Within ML-DFT (r2SCAN), trigonal Rb3AgMo2O8 (rubidium silver molybdenum oxide) (P-3m1, No. 164) is found to have an ε_s of 9.8.

Within ML-hybrid DFT (HSE06), the (20-1) facet of monoclinic Zn2MnTa2O8 (zinc manganese tantalum oxide) (C2/c, No. 15) (from the bulk band edges) is found to have an ionization energy of 5.83 eV.

a-SiO2/(U,Zr)O_x/a-HfO2 (U:Zr = 50:50 in the interlayer) was studied in ML-DFT (r2SCAN) (remark: a learned potential made the glass; this method failed a lab check; the HfO2 is largely crystalline), where its change in threshold voltage equals -0.174 V.

The (1-11) facet of triclinic B4O3(AsO4)2 (P-1, No. 2) (from the bulk band edges) was studied in ML-hybrid DFT (HSE06), where its ionization energy equals 9.57 eV.

Within ML-DFT (r2SCAN), orthorhombic SrBaSi2Au2 (Pmc21, No. 26) is found to have a shear modulus of elasticity of 30.3 GPa.

Within ML-RPBE, the (111) facet of cubic Y6ZrS8 (yttrium zirconium sulfide) (Fm-3m, No. 225) is found to have a COOH adsorption energy (RPBE) of -2.01 eV.

Al vacancy in Al6WO12 (R-3) was studied in ML-r2SCAN with HSE06 band edges (remark: further charges may be stable), where its (+1/0) thermodynamic transition level above the valence band edge equals 1.28 eV.

Within ML-DFT (r2SCAN), orthorhombic intermetallic IrCu4Zn3 (Immm, No. 71) is found to have a predicted band-gap energy of 0.00 eV.